Surrogate-model predictions

formula, theory, work of separation [J/m²]
hexagonal ZnO(11-20) on a cubic FeS2(100) substrate, ML-estimated r2SCAN+rVV10, 1.89